compound, method, electron barrier height [eV]
Au(001)/MgF₂(110) (rutile structure) stack, ML-r2SCAN+rVV10 with HSE06 band edges, 3.4
Mo(110)/Ca-terminated CaSnO₃(010) (orthorhombic perovskite structure) stack, ML-r2SCAN+rVV10 with HSE06 band edges, 0.1
Os(0001)/SrO-terminated SrTiO₃(001) (cubic perovskite structure) stack, ML-r2SCAN+rVV10 with HSE06 band edges, 1.7
Au(001)/SnO(001) (litharge structure) stack, ML-r2SCAN+rVV10 with HSE06 band edges, -0.3
Pd(111)/TiO₂(001) (brookite structure) stack, ML-r2SCAN+rVV10 with HSE06 band edges, 1.1
Pb(111) on MoO3(100) (molybdite structure), ML-r2SCAN+rVV10 with HSE06 band edges, 0.4
Ag(001) on Al-ended LiAlO2(101) (γ-LiAlO2 structure), ML-r2SCAN+rVV10 with HSE06 band edges, 3.3
Ir(111) on NaTaO3(010) (orthorhombic perovskite structure), ML-r2SCAN+rVV10 with HSE06 band edges, 1.0
K(110)/LaAlO₃(10−14) (rhombohedral perovskite structure) stack, ML-r2SCAN+rVV10 with HSE06 band edges, 0.5
Pd(111)/YTaO₄(−111) (M′-fergusonite structure) stack, ML-r2SCAN+rVV10 with HSE06 band edges, 2.5
V(110)/ZnTiO₃(10−14) (ilmenite structure) stack, ML-r2SCAN+rVV10 with HSE06 band edges, 1.0
W(110)/AlF₃(11−20) (rhombohedral trifluoride structure) stack, ML-r2SCAN+rVV10 with HSE06 band edges, 3.0
Cu(001) on Sr-ended SrSnO3(010) (orthorhombic perovskite structure), ML-r2SCAN+rVV10 with HSE06 band edges, 0.5
Pd(001)/Y₂Si₂O₇(110) (thortveitite structure) stack, ML-r2SCAN+rVV10 with HSE06 band edges, 3.1
CuAu(101)/YOF(0001) (rhombohedral oxyfluoride structure) stack, ML-r2SCAN+rVV10 with HSE06 band edges, 3.6
CuZn(110) on Al-ended LiAlO2(101) (γ-LiAlO2 structure), ML-r2SCAN+rVV10 with HSE06 band edges, 3.1